# Machine-learning estimates for possibly hypothetical materials (not simulated directly)

Formula; Theory; Remark; Density [g/cm³]
amorphous Te/Ge-doped ZrO2 (13 cation % Te and 9 cation % Ge); ML-r2SCAN+rVV10; a learned potential made the glass; 5.37
amorphous silicon lanthanum gallium boron oxide (Si0.75La0.15Ga0.06B0.04O1.875); ML-r2SCAN+rVV10; a learned potential made the glass; 3.03
amorphous tellurium zinc tantalum oxide (Te0.5Zn0.38Ta0.12O1.68); ML-r2SCAN+rVV10; a learned potential made the glass; 5.88
amorphous Al77Na23 oxide; ML-r2SCAN+rVV10; a learned potential made the glass; 2.81
amorphous silicon potassium sodium germanium oxide (Si0.49K0.25Na0.18Ge0.08O1.355); ML-r2SCAN+rVV10; a learned potential made the glass; 2.48
amorphous Fe-Hf-Nb alloy (22 at.% Hf and 19 at.% Nb, balance Fe); ML-DFT (r2SCAN); a learned potential made the glass; 9.95
amorphous niobium aluminum phosphorus tin oxide (Nb0.41Al0.31P0.23Sn0.05O2.165); ML-r2SCAN+rVV10; a learned potential made the glass; 3.59
a-AlSiON (35.7 at.% Al, 4.9 at.% Si, 51.7 at.% O and 7.7 at.% N); ML-r2SCAN+rVV10; a learned potential made the glass; 3.09
a-SiAlTiON (34.6 at.% Si, 2.3 at.% Al, 1.9 at.% Ti, 29.9 at.% O and 31.2 at.% N); ML-r2SCAN+rVV10; a learned potential made the glass; 2.84
amorphous tin zirconium zinc oxide (Sn0.43Zr0.29Zn0.28O1.72); ML-r2SCAN+rVV10; a learned potential made the glass; 6.03
amorphous Fe59Nb41 oxide; ML-r2SCAN+rVV10; a learned potential made the glass; 4.80
amorphous hafnium strontium barium silicon oxide (Hf0.5Sr0.24Ba0.23Si0.03O1.53); ML-r2SCAN+rVV10; a learned potential made the glass; 6.81
amorphous W3B alloy; ML-DFT (r2SCAN); a learned potential made the glass; 16.65
amorphous Ga73Sn27 oxide; ML-r2SCAN+rVV10; a learned potential made the glass; 5.75
amorphous titanium zinc aluminum oxide (Ti0.44Zn0.34Al0.22O1.55); ML-r2SCAN+rVV10; a learned potential made the glass; 4.24
amorphous Hf59Ni27Ti14 oxide; ML-r2SCAN+rVV10; a learned potential made the glass; 8.15